ML-HSE06 gives glassy SiTaON (17.7 at.% Si, 17 at.% Ta, 39.8 at.% O and 25.5 at.% N) (remark: a learned potential made the glass) a predicted bandgap with tail states of 3.21 eV. ML-r2SCAN+rVV10 gives glassy magnesium germanium oxide (Mg0.84Ge0.16O1.16) (remark: a learned potential made the glass) a per-atom formation energy of -2.65 eV/atom. ML-r2SCAN gives Zn2Cu3Ag4F17 (space group C2/m) a plasma energy ħω_p of 0.66 eV. an ML model of a learned potential predicts that amorphous Te29Ga23Se36S12 has a density ρ of 4.76 g/cc.